Estimates from a network trained on simulations (not first-principles results)

Task: estimate the ML-r2SCAN+rVV10 result for the (112) facet of HfAl2P4Se12 (P4_2/m).
Answer: ionization energy 5.80 eV

Task: estimate the ML-r2SCAN+rVV10 result for monoclinic La2SiO5(010) on a cubic Li2S(110) substrate, lattice match 3 (remark: this method failed a lab check).
Answer: work of separation 0.96 J/m²